Surrogate-model predictions

Compound, Method, Remark, Work of separation [J/m²]
Ti3B4(001) on top of Hf3Ge2(111), ML-predicted r2SCAN+rVV10, -, 3.36
WB(112) on top of ZrRh3(100), ML-predicted r2SCAN+rVV10, -, 4.73
RuAl(110) on top of CaNb2O6(010), ML-predicted r2SCAN+rVV10, this method failed a lab check: work of separation, 1.48
cubic La(111) on top of Zr3AlN(001), ML-predicted r2SCAN+rVV10, -, 2.39
Ir(111)/Ca-ended CaSnO3(010) interface, ML-predicted r2SCAN+rVV10, this method failed a lab check: a work of adhesion's change between two substrates, 1.16
P63mc MgTe(11-20) on P4/nmm TmOI(001), ML-predicted r2SCAN+rVV10, -, 0.19
Mo5Si3(101) on top of Ta5B6(010), ML-predicted r2SCAN+rVV10, -, 5.48
LaH2(110) on top of CuAlSe2(110), ML-predicted r2SCAN+rVV10, this method failed a lab check: work of separation, 1.41
LaZn5(10-10) on top of Hf2Ge(211), ML-predicted r2SCAN+rVV10, -, 2.83
R-3m KHoS2(10-14) on Fm-3m KH(110), ML-predicted r2SCAN+rVV10, -, 0.62
Sr(111)/diamond-structured C(111) interface, ML-predicted r2SCAN+rVV10, this method failed its lab check, 1.36
Pbca ZnSb(010) on P-3m1 SrZn2P2(10-11), ML-predicted r2SCAN+rVV10, -, 0.55
SrPd2(111) on top of ZnAl2O4(111), ML-predicted r2SCAN+rVV10, this method failed a lab check: work of separation, 3.03
RbBr(100) on top of MgS(100), ML-predicted r2SCAN+rVV10, -, 0.23
P6/mmm YB2(10-11) on F-43m CdTe(100), ML-predicted r2SCAN+rVV10, this method failed a lab check: work of separation, 1.29
Ti2N(111) on top of YGe3(010), ML-predicted r2SCAN+rVV10, -, 3.62